Estimated by a model fitted to DFT

C2/m BiSe₂(100)/Pnma SrZrO₃(010) interface by ML-r²SCAN+rVV10 => work of separation 0.78 J m⁻²
Fm-3m Rh2P(100) on Fm-3m ZrB12(100) by ML-r²SCAN+rVV10 => work of separation 4.92 J m⁻²
P-421c Pd4S(100) on Cc Cu2SiS3(010) by ML-r²SCAN+rVV10 (remark: this method failed a lab check: work of separation) => work of separation 2.02 J m⁻²
I4/mmm Ba₄As₂O(110)/P3̄m1 CaMg₂As₂(0001) interface by ML-r²SCAN+rVV10 => work of separation 0.6 J m⁻²
P3221 SiO2(10-11) on P2/c ZnWO4(010) by ML-r²SCAN+rVV10 => work of separation 1.79 J m⁻²
Cmcm YSi(010)/Immm RbO(011) interface by ML-r²SCAN+rVV10 (remark: this method failed a lab check: work of separation) => work of separation 0.68 J m⁻²
anti-CdI2-type Nb₂C(011̄2) covered by Al(001) by ML-r²SCAN+rVV10 (remark: this method has passed no lab check, and failed one on pairs that react) => work of separation 3.15 J m⁻²
P2₁ HfZrO₄(001) [ferroelectric hafnia (100)]/R3̄m B(011̄2) interface by ML-r²SCAN+rVV10 => work of separation 2.98 J m⁻²
I4/mcm Cr₅B₃(001)/Pm3̄m SrTiO₃(110) interface by ML-r²SCAN+rVV10 (remark: this method failed a lab check: work of separation) => work of separation 2.64 J m⁻²
P-3m1 Ta2C(0001) on Im-3m Fe(110) by ML-r²SCAN+rVV10 => work of separation 5.19 J m⁻²
Fm-3m Ir(110) on P63/mmc K3Bi(0001) by ML-r²SCAN+rVV10 (remark: this method failed a lab check: work of separation) => work of separation 1.5 J m⁻²
P6₃/mcm Zr₅Al₃C(101̄0)/I4̄2d CdGeAs₂(110) interface by ML-r²SCAN+rVV10 (remark: this method failed a lab check: work of separation) => work of separation 2.34 J m⁻²
I4/mmm In(110)/Pnma SrCaSn(100) interface by ML-r²SCAN+rVV10 (remark: this method failed a lab check: work of separation) => work of separation 1.34 J m⁻²
R-3 Mo3Te4(10-11) on Fm-3m Pb(111) by ML-r²SCAN+rVV10 => work of separation 0.76 J m⁻²
Im3̄m K(110)/I4/m Nb₂₁S₈(110) interface by ML-r²SCAN+rVV10 => work of separation 0.82 J m⁻²
Fm3̄m Rb₂S(110)/Pnma YAlO₃(001) interface by ML-r²SCAN+rVV10 => work of separation 0.78 J m⁻²